Predictions of a model fitted to DFT for materials that may not exist (not simulated directly).

At the ML-DFT (r2SCAN) level, Sr2Cu3GaSn4 (No. 115) shows a predicted band gap with spin-orbit coupling of 0.00 eV.
According to ML-DFT (r2SCAN), V3Ir (No. 225) has an interband ε2 (2 eV) of 39.2.
At the ML-DFT (r2SCAN) level, Ba2BiTaO6 (Cmc21) shows a vibrational free energy (100 K) of 46.1 meV/atom.
According to ML-DFT (r2SCAN), Ca8GaTi2 (P-31c) has an interband ε2 (0.75 eV) of 44.7.